Estimates, from a fitted model

# ML-estimated band gap [eV]; ML-estimated formation enthalpy [eV/atom]; ML-estimated Debye temperature [K]; ML-estimated highest optical mode frequency [cm⁻¹]
BiSeBr$_{0.3}$Cl$_{0.7}$: 1.50, -0.63, 145, 230
As$_{0.6}$P$_{0.4}$: 0.21, -0.02, 258, 390
InHg4As3.9Br2.1: 1.50, -0.27, 144, 250
Yb$_{0.5}$Sc$_{0.5}$O$_{0.7}$H$_{1.6}$ (Fm$\bar{3}$m, #225): 1.54, -1.68, 432, 1400
H4Si3La6O17: 6.25, -3.17, 413, 2000
Nd$_2$Te$_{2.97}$S$_{0.03}$: 1.04, -1.69, 201, 170
Ce$_3$PdCu$_4$O$_{11}$: 1.62, -2.15, 369, 650
Cd$_{0.94}$Ba$_{0.06}$Se: 1.85, -0.79, 179, 200
Bi4P2O11: 3.33, -1.87, 297, 1100
K$_2$W$_2$S$_2$O$_{11}$: 3.94, -1.92, 261, 1200
InHg$_4$As$_{3.1}$Br$_{2.9}$: 1.69, -0.37, 134, 250
LiAg(NO$_3$)$_2$ (C2/m, #12): 3.76, -0.63, 258, 1400
Cd$_2$Bi$_{0.95}$Fe$_{0.05}$VO$_6$: 2.54, -1.74, 296, 830
Zn$_{0.6}$Mg$_{0.4}$Ga$_2$O$_4$: 4.67, -2.32, 560, 730
yttrium(III) telluride: 1.15, -1.61, 207, 180
MgSn0.7Si0.3As2 (I-42d): 1.39, -0.38, 280, 380
Sn$_2$SbSe$_{0.61}$S$_{1.39}$I$_3$: 1.56, -0.39, 146, 270
Li2ZrS3: 2.57, -1.73, 364, 380
Cu$_2$MoSe$_4$: 1.34, -0.37, 202, 330
Sc$_3$OsO$_7$: 1.46, -3.00, 559, 820
Ba2ScPO6: 5.08, -3.37, 537, 870
Cu$_2$O$_4$Se$_{0.92}$Te$_{0.08}$: 2.45, -0.89, 333, 840
H$_2$O$_2$Sn: 3.55, -1.10, 239, 2800
Sn$_3$PS$_4$F$_3$: 2.86, -1.19, 181, 710
CoAg$_2$SiS$_4$: 2.20, -0.53, 251, 520
Mn$_{0.43}$Zn$_{0.57}$SiN$_2$ (Pna2$_1$, #33): 3.81, -1.01, 699, 960
Ag$_3$Tl$_6$I$_{19}$S$_4$: 1.64, -0.27, 103, 320
Cu$_{1.98}$Ag$_{0.08}$Zn$_{1.02}$Ge$_{0.57}$Si$_{0.41}$Se$_4$: 1.58, -0.46, 264, 400
Co(BiO$_3$)$_2$: 0.97, -1.07, 337, 660
Al$_4$Cu$_2$Te$_7$: 2.07, -0.52, 224, 330
Er3KSnS7: 2.26, -1.80, 254, 370
AlCoGeSe$_4$: 1.28, -0.59, 234, 380